# ML estimates

At the ML-r²SCAN level, the Ca-La-Cu-Al compound Ca$_2$LaCu$_2$Al$_7$ in R$\bar{3}$m shows a reflectivity for light of wavelength 450 nm of 59.0 %. At the ML-r²SCAN level, Ti2OB2 in Cmmm shows a reflectivity for light of wavelength 450 nm of 45.1 %.